Estimates, from a fitted model

Columns: ML-estimated a-axis lattice constant [ångströms]; ML-estimated volume per atom [Å³]; ML-estimated bulk modulus [GPa]; ML-estimated thermal conductivity k [W/m·K]; ML-estimated formation enthalpy [eV atom⁻¹]
ErCo3Sb2 (P6/mmm) | 5.597, 17.00, 110, 7.4, -0.43
CaTe2 (I4/mcm) | 7.29, 31.7, 39, 1.59, -1.22
MnGe2S4 (Fd-3m) | 7.76, 20.6, 42, 2.06, -0.59
LaC2Pd2 (P4/nmm) | 4.100, 15.10, 130, 15.0, -0.36
ScMn2O (P63/mmc) | 3.945, 12.90, 110, 10.2, -1.50
Sc1.2Sb0.8Te3 (R-3m) | 4.944, 30.3, 36, 1.16, -0.85
Sm4SiCd (F-43m) | 10.33, 28.0, 55, 1.01, -0.45
NaCoSb (P4/nmm) | 4.095, 21.5, 38, 6.1, -0.23
HfGaCo (P-62m) | 6.82, 15.39, 150, 7.9, -0.55
Ba0.3Sr1.7ZnWO6 (I4/m) | 5.771, 12.77, 140, 2.34, -2.72
Mn3Ir0.69Co0.31Si (P213) | 6.83, 12.94, 140, 5.5, -0.32
In3SbN2 (F-43m) | 5.221, 20.4, 90, 9.1, 0.01
LiSiSbS (R3m) | 5.625, 22.9, 45, 4.80, -0.58
GdRh4B4 (I41/acd) | 7.14, 11.85, 220, 14.9, -0.61
EuZn2N2 (P-3m1) | 3.657, 13.60, 120, 7.0, -0.67
Ba3LiTaO6 (R-3c) | 9.32, 15.71, 90, 1.23, -3.07
Zr4Sb2N (Fd-3m) | 9.16, 19.22, 130, 4.97, -1.16
LiAlFeF6 (P42/mnm) | 5.345, 10.71, 80, 3.11, -3.27
ScAl2B2C (I4/mmm) | 3.578, 11.18, 150, 33.6, -0.49
NiRuPtAu (Fm-3m) | 4.046, 14.08, 230, 27.9, 0.09
NaCa3NbO6 (R-3c) | 8.85, 13.12, 100, 1.97, -3.06
NdInP (P-62m) | 4.929, 24.5, 66, 9.7, -1.05
Mn2.78Fe0.22Sn (P63/mmc) | 6.063, 15.32, 78, 3.11, -0.05
Ca3AlN (Pm-3m) | 4.740, 23.0, 54, 10.5, -0.70
NdAl0.86Si1.14 (I41/amd) | 4.244, 21.1, 90, 4.11, -0.71
GdRh2SiP (I4/mmm) | 5.377, 15.97, 160, 7.7, -1.17
Pb2SnSbS0.25O6.25 (Fd-3m) | 10.65, 15.98, 54, 1.13, -1.51
Na2ZnH4 (R-3) | 7.69, 13.18, 20, 2.34, -0.22
GdCoPt (P-62m) | 7.10, 17.68, 130, 9.2, -0.71
Rb3Cu12H12I (R-3m) | 8.13, 14.19, 32, 1.38, -0.06
Co21B6Ge2 (Fm-3m) | 10.56, 9.86, 230, 6.8, -0.22
BiPPd5 (Fd-3m) | 7.42, 15.95, 150, 17.7, -0.43